Estimated by a model fitted to DFT

With ML-predicted HSE06, we obtain for a Ge–Be defect pair (Ge_Zr–Be_Zr) in ordered Hf₀.₅Zr₀.₅O₂ (space group #7) (ordered alloy) a binding energy E_b (positive if bound) for Be_Zr²⁻ + Ge_Zr⁰ → (Be_Zr-Ge_Zr)²⁻ of 0.44 eV.

With estimated HSE06, we obtain for C on N's site next to interstitial N in wurtzite GaN (space group P63mc) a binding energy E_b (positive if bound) for C_N⁺ + Nᵢ²⁺ → (C_N-Nᵢ)³⁺ of 3.26 eV.